Estimated by a model fitted to DFT

γ-Ni(100)/cubic GaSb(110) junction by ML-r²SCAN+rVV10 (remark: this method failed a lab check: work of separation) → work of interfacial separation 2.47 J/m2